ML-r2SCAN+rVV10 and r2SCAN gives triclinic BiAg4TaSr4S4O15 (P1) a largest longitudinal e of 0.61 C/m².